Estimates, from a fitted model

For each compound: ML-estimated minimum direct gap [electron-volts]; ML-estimated Debye temperature [K]; ML-estimated highest optical phonon frequency [cm-1]; ML-estimated total thermal conductivity [W m⁻¹ K⁻¹]; ML-estimated melting temperature [K]
Na7SbO6: 3.97 470 583 2.84 1348
(CRb3ORb3)3Bi2I9: 2.02 120 685 0.474 813
Sb0.5Hf0.5N0.5O1.5: 3.43 300 935 2.64 1500
Pb0.6Sr0.4Al0.995Mn0.005O3 (space group P4mm): 2.56 480 764 3.30 1643
FeGe4P4: 0.97 470 403 5.0 1105
Al0.77B0.23N: 6.17 980 973 15.9 2114
ordered SnSe0.5S0.5: 1.13 200 253 1.18 1072
IrB3P3: 1.89 620 830 25.8 1856